Values estimated by a neural network.

Compound  Symmetry  Case  Theory  Remark  Result
β-Al0.5In0.5GaO3/β-AlGaO3 interface grown on β-Al1.25In0.5Ga0.25O3(001)  -  -  an ML model of a dielectric-dependent hybrid with spin–orbit coupling  this method failed a lab check  valence-band edge of β-Al0.5In0.5GaO3 above that of β-AlGaO3 0.30 eV
Ge6O3N6  P21, No. 4  -  ML-r2SCAN+D4  -  estimated bandgap 3.30 eV
ordered Mg0.5Hg0.5F2  P21/c, No. 14  -  ML-r2SCAN  -  formation energy from the elements -2.71 eV atom⁻¹
SnPGaF6  C2  -  ML-r2SCAN+U  without LO-TO splitting  top zone-centre optical mode 689 cm-1
P4H8Br3NO  Cc, No. 9  -  ML-r2SCAN+rVV10  -  effective mass of electrons 1.93 mₑ
CaZn15Ta8N24  P1, No. 1  -  ML-r2SCANh  -  estimated bandgap 3.49 eV
In3Co7Ge2  Fm-3m  -  ML-r2SCAN  -  mean linear CTE at room temperature 14.9 ppm/K
HoTl(110)/Ta2N(0001) junction, lattice match 2  -  -  ML-r2SCAN+rVV10  this method failed a lab check  work of separation 3.28 J m⁻²
a-Ge0.15As0.08Sb0.09Te0.68  -  -  ML-r2SCAN+D3  a learned potential made the glass  estimated Eg (without band tails) 0.94 eV
Ba6CaMg  I4/mmm, No. 139  -  ML-r2SCAN  -  plasma energy ħω_p 1.73 eV
Mg2Cr  P42/mnm, No. 136  (210) surface  ML-r2SCAN  -  surface energy per unit area 1.01 J m⁻²
Lu2Mn2O7  Fd-3m, No. 227  -  ML-r2SCAN, quasi-harmonic to first order  -  average linear CTE at room temperature (r2SCAN) 8.0 ppm/K
CdAl2Se2S2  Imma  (101) surface  ML-r2SCAN  -  ionisation energy 5.94 eV
Lu2Si2Ni3Pt3  Immm  -  ML-r2SCAN  without LO-TO splitting  top zone-centre optical mode 424 cm-1
bilayer CrAsS  -  -  ML-r2SCAN+rVV10  this method failed a lab check  work of separation 0.420 J m⁻²
Zn3CoS4  P-43m, No. 215  rhodium incorporated on the cobalt sublattice (Rh_Co), in the growth that favours it most  ML-r2SCAN+rVV10 with HSE06 band edges  further charges may be stable  defect formation enthalpy with the Fermi energy at midgap 1.62 eV
TmRe2  P63/mmc, No. 194  (11-20) surface  an ML model of the study of adsorption in HSE06 (starting from r2SCAN's structures)  -  E_ads(N) from HSE06 -2.20 eV
a-Zr0.77Hf0.15Mg0.08O1.92  -  -  ML-r2SCAN+rVV10  a learned potential made the glass  density 6.02 g/cm^3
CaPbZnWO6  Pc, No. 7  -  ML-r2SCAN  -  mean linear CTE at room temperature 11.0 ppm/K
Ti3C2As  R3m, No. 160  -  ML-r2SCAN, quasi-harmonic to first order  -  average linear CTE at room temperature (r2SCAN) 7.7 ppm/K
Gd2ReO5  P4/n, No. 85  at 300 K  ML-r2SCAN  -  lattice thermal conductivity without isotope scattering 4.0 W/(m·K)
NaNi5Ge3  Cmcm, No. 63  -  ML-r2SCAN  -  ρ(300 K) 32.4 uOhm cm
amorphous Si94Ti6 oxynitride with 60% N  -  -  ML-r2SCAN+rVV10  a learned potential made the glass  formation energy per atom -1.76 eV atom⁻¹
Y2CrN4  P21/m, No. 11  -  ML-r2SCAN+rVV10  -  K0 132 GPa